Estimates, from a fitted model

# ML-estimated shear modulus μ [GPa]; ML-estimated bulk modulus [GPa]; ML-estimated room-temperature thermal conductivity [W/(m K)]
Y3Mn12P4 = 70, 102, 4.37
MgSb = 23, 42.1, 2.90
Ba2Mo0.6W0.4O5 = 37, 72, 1.24
Eu2Ga = 16, 25.7, 1.29
Mg1.7Cu0.3Si0.49Sn0.5Bi0.01 = 36, 54, 11.3
Hf3Fe2Tm6 = 30, 67, 1.76
Cr5Cd1.8Au1.2 = 58, 128, 9.1
KIr3Br9Cl = 8, 18.0, 0.99
Cr2RuC = 140, 268, 21.3
Mg2Si0.711Ge0.079Sn0.2Sb0.01 = 44, 52, 3.33
Mn0.7Pd0.3F4 = 18, 23.3, 1.98
Ca2CuSi2O7 = 39, 100, 3.37
Ca2FeF7 = 31, 64, 2.97
Ti2BSe = 90, 148, 24.5
LaAl0.2Ni4.8 = 60, 138, 29.2
YTiRu11 = 110, 244, 16.7
KYb2F6.72Sc0.28 = 30, 61, 1.82
Ca2Ge0.06Sn0.94 = 19, 35.2, 1.12
LiZnF3 = 39, 79, 3.65
LaTiBr = 24, 44.7, 2.06
CaCu2As2O8 = 34, 65, 2.94
Mo0.01V0.99 = 43, 158, 39.1
Y15C19 = 66, 119, 10.9
YF2 = 38, 85, 10.0
LiLuSe2 = 29, 46.0, 2.67
Fm-3m Ni0.01Zn0.99RhCu = 59, 160, 46.0
Pd17S15 = 39, 124, 7.5
Mn0.98Zn0.01Ca0.01CO2.95S0.05 = 46, 109, 3.56
Li3Ca2TaO6 = 63, 100, 2.37
K2As2WO9 = 23, 38.7, 1.65
K3B6O10F = 30, 50, 2.07
CoTi3Pt = 63, 178, 11.6